Estimated by a model fitted to DFT

A Ca atom occupying a Ge site paired with Ca in place of one Ge atom in rutile GeO2 was studied in surrogate HSE06, where its binding energy for Ca_Ge(-2) + Ca_Ge(-2) → Ca_Ge–Ca_Ge(-4) equals -1.54 eV.
Within ML-predicted HSE06, N replacing an O atom next to W replacing an Al atom in α-Al2O3 (R-3c) is found to have a pair binding energy at total charge +4 of -0.67 eV.
Within ML-estimated HSE06, In on Zr's site next to Ti on Zr's site in m-ZrO2 is found to have a binding energy (Fermi level at the conduction band's bottom) of -0.23 eV.
A Si atom occupying a Hf site beside Fe in place of one Hf atom in monoclinic HfO2 was studied in ML-HSE06, where its energy lowering upon pairing, Fe_Hf(-2) + Si_Hf(0) → Fe_Hf–Si_Hf(-2) equals 0.47 eV.
Within ML-estimated HSE06, the Se-on-Ge substitution and F at a site normally held by Ge on neighbouring sites in alpha-Ge is found to have a binding energy (positive if they attract) (F_Ge(-1) + Se_Ge(+2) → F_Ge–Se_Ge(+1)) of 2.11 eV.
Within estimated HSE06, an extra, interstitial nitrogen atom beside boron on the silicon site in diamond cubic Si (Fd-3m) is found to have a binding energy of the neutral pair of 1.73 eV.
The 1NN complex of a single Nb atom replacing W with F occupying one Se site in bulk 2H-WSe2 was studied in ML-estimated HSE06, where its binding energy of the -1 complex equals 0.41 eV.
Sb on In's site next to a vacancy of In in In0.5Ga0.5As, with In and Ga in alternate (001) planes (the real alloy is mostly random) was studied in surrogate HSE06, where its binding energy associated with Sb_In(+2) + v_In(-2) → Sb_In–v_In(0) equals 1.21 eV.
Within ML-HSE06, the F_O substitutional defect in the first coordination shell of one Y atom in place of a host Ga atom in beta-Ga2O3 is found to have a binding energy at E_F = mid-gap of 0.16 eV.
A single F atom replacing As paired with Al on the Ga sublattice at nearest-neighbour distance in zinc-blende GaAs was studied in ML-predicted HSE06, where its binding energy (positive if they attract) (Al_Ga(0) + F_As(0) → Al_Ga–F_As(0)) equals 0.57 eV.
Within ML-estimated HSE06, Sr on the Ga sublattice next to Y substituting for Ga in wurtzite GaN is found to have an association energy for Sr_Ga(0) + Y_Ga(0) → Sr_Ga–Y_Ga(0) of 0.01 eV.
The nearest-neighbour configuration of the N_i defect and a single Sn atom replacing Si in zircon, ZrSiO4 was studied in ML-predicted HSE06, where its reaction energy gain for Sn_Si(0) + N_i(0) → Sn_Si–N_i(0) equals 0.2 eV.
Within ML-predicted HSE06, B on the La sublattice and the La monovacancy side by side in hexagonal La2O3 is found to have a binding energy associated with B_La(0) + v_La(-3) → B_La–v_La(-3) of 0.37 eV.
Be at a B site next to Cu at a B site in cubic BAs (F-43m) was studied in surrogate HSE06, where its binding energy associated with Be_B(-1) + Cu_B(-1) → Be_B–Cu_B(-2) equals -0.25 eV.
Within surrogate HSE06, As on O's site next to interstitial H in wurtzite ZnO is found to have a binding energy (positive if they attract) (As_O(0) + H_i(+1) → As_O–H_i(+1)) of 0.38 eV.
Within estimated HSE06, a single Ni interstitial and Cl on the S sublattice side by side in bulk 2H-MoS2 is found to have a pair binding energy for a Fermi level at the valence band's top of -0.51 eV.
Within ML-estimated HSE06, the Hf_In-Ti_Zn pair in crystalline InGaZnO4, with Ga and Zn ordered in rows is found to have a binding energy of the neutral pair of -0.38 eV.
Within ML-HSE06, Ta on the Ca sublattice and the Nb_Ca substitutional defect side by side in cubic CaF2 is found to have a binding energy with pair and constituents neutral of 1.05 eV.
Within ML-predicted HSE06, interstitial Ni beside Cl substituting for C in 4H-SiC (P63mc) is found to have a binding energy (positive if they attract) (Cl_C(0) + Ni_i(0) → Cl_C–Ni_i(0)) of 1.09 eV.
Within surrogate HSE06, Al on the Si sublattice in the first coordination shell of Li occupying one Si site in quartz (SiO2) (P3221) is found to have a pair binding energy (Al_Si(-1) + Li_Si(+1) → Al_Si–Li_Si(0)) of 1.9 eV.
Within surrogate HSE06, one As atom in place of a host Sn atom paired with substitutional Nb on the Sn site at nearest-neighbour distance in rutile SnO2 (P42/mnm) is found to have a binding energy at E_F = mid-gap of -0.18 eV.
Sr on the W site next to interstitial Ni in bulk 2H-WS2 was studied in surrogate HSE06, where its binding energy (Fermi level at the valence band's top) equals 0.62 eV.
Within ML-HSE06, the Mo_Zn-Nb_Zn pair in zinc-blende ZnTe is found to have a binding energy (positive if they attract) (Fermi level at the valence band's top) of -0.19 eV.
Within ML-estimated HSE06, Mg replacing a Si atom next to substitutional Y on the Si sublattice in sinoite (Si2N2O) is found to have a binding energy (attraction positive) for Mg_Si(+1) + Y_Si(+1) → Mg_Si–Y_Si(+2) of 0.88 eV.